{"formula": "MgGeAs2(110) grown on WSe2(0001), coincidence cell 2", "xc": "ML-r²SCAN+rVV10", "remark": "this method failed a lab check", "W_sep [J m⁻²]": 0.25}
{"formula": "BaTiF6(01-12) grown on PbSe(100)", "xc": "ML-r²SCAN+rVV10", "remark": "this method failed a lab check", "W_sep [J m⁻²]": 0.24}
{"formula": "Pm-3m LaMg(110) on P-43m Cu3VSe4(110)", "xc": "ML-r²SCAN+rVV10", "remark": "this method failed a lab check", "W_sep [J m⁻²]": 1.85}
{"formula": "Nb2AlC(0001) grown on Cs(110), coincidence cell 3", "xc": "ML-r²SCAN+rVV10", "remark": "this method failed a lab check", "W_sep [J m⁻²]": 0.98}
{"formula": "Ti3AlC2(0001) grown on Sr3BiN(100), coincidence cell 2", "xc": "ML-r²SCAN+rVV10", "remark": "this method failed a lab check", "W_sep [J m⁻²]": 2.09}
{"formula": "P42/mnm MgF2(100) on Fm-3m GeTe(111)", "xc": "ML-r²SCAN+rVV10", "remark": "this method failed a lab check", "W_sep [J m⁻²]": 0.17}
{"formula": "YPt2(110) grown on La2BiO2(101)", "xc": "ML-r²SCAN+rVV10", "remark": "this method failed a lab check", "W_sep [J m⁻²]": 1.86}
{"formula": "BaB2Se6(001) grown on MoSe2(0001)", "xc": "ML-r²SCAN+rVV10", "remark": "this method failed a lab check", "W_sep [J m⁻²]": 0.26}
{"formula": "hexagonal CdSe(10-10) grown on MgF2(100)", "xc": "ML-r²SCAN+rVV10", "remark": "this method failed a lab check", "W_sep [J m⁻²]": 0.31}
{"formula": "P-4m2 AlGaAs2(112) [zincblende (110)] on Fm-3m MgO(100)", "xc": "ML-r²SCAN+rVV10", "remark": "this method failed a lab check", "W_sep [J m⁻²]": 0.43}
{"formula": "Sr3P2O8(01-15) grown on Ag2BaGeS4(100)", "xc": "ML-r²SCAN+rVV10", "remark": "this method failed a lab check", "W_sep [J m⁻²]": 0.66}
{"formula": "CuAlTe2(110) grown on Sr2GeSe4(100), coincidence cell 2", "xc": "ML-r²SCAN+rVV10", "remark": "this method failed a lab check", "W_sep [J m⁻²]": 0.49}
{"formula": "Ni(100) grown on CoSi(100)", "xc": "ML-r²SCAN+rVV10", "remark": "this method failed a lab check", "W_sep [J m⁻²]": 4.33}
{"formula": "InTe(111) grown on CuS2(100)", "xc": "ML-r²SCAN+rVV10", "remark": "this method failed a lab check", "W_sep [J m⁻²]": 0.70}
{"formula": "In(101) grown on ZrGeO4(112), coincidence cell 2", "xc": "ML-r²SCAN+rVV10", "remark": "this method failed a lab check", "W_sep [J m⁻²]": 1.26}
{"formula": "Pmc21 InGaN2(010) [wurtzite (10-10)] on Pnma Sb2S3(100)", "xc": "ML-r²SCAN+rVV10", "remark": "this method failed a lab check", "W_sep [J m⁻²]": 0.84}
{"formula": "Si3Ge(110) [diamond structure (100)] grown on Al4C3(0001)", "xc": "ML-r²SCAN+rVV10", "remark": "this method failed a lab check", "W_sep [J m⁻²]": 1.12}
{"formula": "Zr5Te4(100) grown on InBi(001)", "xc": "ML-r²SCAN+rVV10", "remark": "this method failed a lab check", "W_sep [J m⁻²]": 0.45}
{"formula": "CrB(010) grown on InNbO4(010)", "xc": "ML-r²SCAN+rVV10", "remark": "this method failed a lab check", "W_sep [J m⁻²]": 2.52}
{"formula": "Ta2N(0001) grown on tetragonal GeO2(100)", "xc": "ML-r²SCAN+rVV10", "remark": "this method failed a lab check", "W_sep [J m⁻²]": 4.30}
{"formula": "YVO4(100) grown on CaMg2As2(0001)", "xc": "ML-r²SCAN+rVV10", "remark": "this method failed a lab check", "W_sep [J m⁻²]": 0.78}
{"formula": "CoGa(110) grown on TiTe2(0001)", "xc": "ML-r²SCAN+rVV10", "remark": "this method failed a lab check", "W_sep [J m⁻²]": 0.94}
{"formula": "CaAgP(0001) grown on La2Pd2O5(100)", "xc": "ML-r²SCAN+rVV10", "remark": "this method failed a lab check", "W_sep [J m⁻²]": 1.65}
{"formula": "LaCu2(10-11) grown on Bi(0001)", "xc": "ML-r²SCAN+rVV10", "remark": "this method failed a lab check", "W_sep [J m⁻²]": 1.35}